Rough figures, taken from calculations and perturbed at random.

The approximate HSE data give the binding energy of the complex (Fermi level at the valence band maximum, energy released on pairing) for a pair made of a gallium substitutional on germanium and an antimony substitutional on germanium in rutile GeO2 as 0.56 eV.
For a pair made of a tungsten substitutional on indium and a gallium-site vacancy in ZnGaInO4 (P2/m, #10, chemically ordered alloy) (remark: W_In–v_Ga can rearrange into a lower defect; W_In(+3) may not be converged; v_Ga(-2) can rearrange into a lower defect; v_Ga can rearrange into a lower defect), we find the approximate HSE binding energy of the complex (W_In³⁺ + V_Ga²⁻ -> (W_In-V_Ga)¹⁺, energy released on pairing) to be 1.93 eV.
For the binding energy of the complex (F_N²⁺ + Li_Ga¹⁻ -> (F_N-Li_Ga)¹⁺, energy released on pairing) for F on N's site next to Li on Ga's site in wurtzite GaN (P63mc), the approximate HSE value is 2.36 eV.
Based on approximate HSE, the binding energy of the complex (Fermi level at the conduction band minimum, energy released on pairing) for Mg on Al's site next to Mg on Al's site in wurtzite AlN (P63mc) is estimated at -0.46 eV.
The binding energy of the complex (Be_C²⁻ + S_C¹⁺ -> (Be_C-S_C)¹⁻, energy released on pairing) for a pair made of a substitutional beryllium atom and a substitutional sulfur atom in diamond (C), according to approximate r²SCAN, is 4.07 eV.
For the binding energy of the complex (Fermi level at the conduction band minimum, energy released on pairing) for a pair made of a lanthanum substitutional on hafnium and an yttrium substitutional on hafnium in HfO2 (Pca21, #29), the approximate HSE value is about 0.08 eV.
At the approximate HSE level, the binding energy of the complex (Fermi level in the middle of the gap, energy released on pairing) for In on Hf's site next to Si on Hf's site in monoclinic HfO2 (P21/c) is about -0.02 eV.
The binding energy of the complex (Fermi level in the middle of the gap, energy released on pairing) obtained with approximate HSE for a pair made of a nitrogen substitutional on oxygen and a copper-site vacancy in Cu2O (Pn-3m, #224) is -0.5 eV.
We report the approximate HSE binding energy of the complex (Fermi level at the conduction band minimum, energy released on pairing) for F on O's site next to interstitial N in monoclinic HfO2 (P21/c) (remark: F_O–N_i(-2) can rearrange into a lower defect; F_O–N_i can rearrange into a lower defect; N_i(-3) can rearrange into a lower defect; the host may rearrange around N_i(-3); N_i can rearrange into a lower defect) as 1.31 eV.
For a system consisting of a pair made of an aluminum substitutional on zinc and a fluorine substitutional on oxygen in ZnGaInO4 (P2/m, #10, chemically ordered alloy), the approximate HSE binding energy of the complex (Fermi level at the conduction band minimum, energy released on pairing) is -0.3 eV.
For a pair made of a fluorine substitutional on oxygen and hydrogen in an interstitial position in monoclinic Ga2O3, we find the approximate HSE binding energy of the complex (Fermi level in the middle of the gap, energy released on pairing) to be -0.07 eV.
With exchange and correlation described by approximate HSE, the binding energy of the complex (Fermi level at the valence band maximum, energy released on pairing) for a pair made of a sulfur substitutional on carbon and a silicon-site vacancy in 4H-SiC (remark: S_C–v_Si can rearrange into a lower defect; v_Si can rearrange into a lower defect) is about 2.0 eV.
Turning to a vacancy of B next to interstitial H in cubic BAs (F-43m), the approximate r²SCAN binding energy of the complex (V_B⁰ + H_i⁰ -> (V_B-H_i)⁰, energy released on pairing) amounts to about 2.35 eV.
With exchange and correlation described by approximate r²SCAN, the binding energy of the complex (S_Si⁰ + O_i⁰ -> (S_Si-O_i)⁰, energy released on pairing) for S on Si's site next to interstitial O in diamond cubic Si (Fd-3m) is about 0.4 eV.
